Neural-network predictions for materials that may not exist (not simulated directly).

## Rb<sub>2</sub>CaMgAsPO<sub>8</sub> (#11)
ML-r²SCAN and HSE06 results
static ε<sub>r</sub>: 7.7

## NiAuF<sub>5</sub> (#2)
ML-DFT (r2SCAN) results
static ε<sub>r</sub>: 4.98

## Rb4MnBr6 (R-3c)
ML-r²SCAN+U+rVV10 and HSE06 results
static ε<sub>r</sub>: 5.83

## Ra<sub>3</sub>Pd<sub>2</sub>MoO<sub>9</sub> (#15)
ML-r²SCAN+U and HSE06 results
static ε<sub>r</sub>: 22.2

## NaLi<sub>3</sub>UO<sub>5</sub> (#2)
ML-DFT (r2SCAN) results
static ε<sub>r</sub>: 10.7

## HgScF<sub>5</sub> (#15)
ML-r²SCAN+U and HSE06 results
static ε<sub>r</sub>: 10.7

## FePdF<sub>6</sub> (#148)
ML-r²SCAN+U and HSE06 results
static ε<sub>r</sub>: 6.8

## AgAsO<sub>3</sub> (#148)
ML-DFT (r2SCAN) results
static ε<sub>r</sub>: 11.3

## zinc diarsenide (#98)
ML-r²SCAN and r²SCAN+rVV10 results
static ε<sub>r</sub>: 19.4

## Li<sub>2</sub>TaO<sub>3</sub> (#12)
ML-DFT (r2SCAN) results
static ε<sub>r</sub>: 21.8

## MgIn<sub>3</sub>SbSe<sub>4</sub> (#160)
ML-r²SCAN+rVV10 results
static ε<sub>r</sub>: 10.0

## Mg<sub>15</sub>BeSnSi<sub>15</sub>As<sub>32</sub> (#1)
ML-DFT (r2SCAN) results
static ε<sub>r</sub>: 11.2

## Hf<sub>3</sub>Te<sub>3</sub>S<sub>10</sub>O<sub>5</sub> (#23)
ML-DFT (r2SCAN) results
static ε<sub>r</sub>: 12.5

## CaLaSbTe (#160)
ML-r²SCAN and r²SCAN+rVV10 results
static ε<sub>r</sub>: 18.3

## KHBr<sub>2</sub> (#11)
ML-r²SCANh results
static ε<sub>r</sub>: 6.9

## Hg<sub>3</sub>VO<sub>4</sub> (#147)
ML-r²SCAN+U and HSE06 results
static ε<sub>r</sub>: 12.2

## FrKRb<sub>3</sub>Li<sub>3</sub>Te<sub>4</sub>Cl<sub>24</sub> (#149)
ML-r²SCAN and r²SCAN+rVV10 results
static ε<sub>r</sub>: 7.1

## MgZnTeO (#146)
ML-r²SCAN and r²SCAN+rVV10 results
static ε<sub>r</sub>: 9.5

## ordered Mg<sub>1.5</sub>Zn<sub>0.5</sub>BeSe<sub>2</sub>S (#194)
ML-r²SCAN and r²SCAN+rVV10 results
static ε<sub>r</sub>: 11.1

## YbMg<sub>2</sub>ZrO<sub>4</sub> (#42)
ML-DFT (r2SCAN) results
static ε<sub>r</sub>: 23.3

## Lu4ZnV3O12 (P-1)
ML-r²SCAN+U and HSE06 results
static ε<sub>r</sub>: 22.7

## SnO(SeO4) (Pnma)
ML-hybrid DFT (HSE06) results
static ε<sub>r</sub>: 7.7

## Rb<sub>2</sub>MgZn<sub>2</sub>S<sub>4</sub> (#12)
ML-DFT (r2SCAN) results
static ε<sub>r</sub>: 11.2

## Li7UN2O4 (R3)
ML-r²SCAN+U and HSE06 results
static ε<sub>r</sub>: 12.4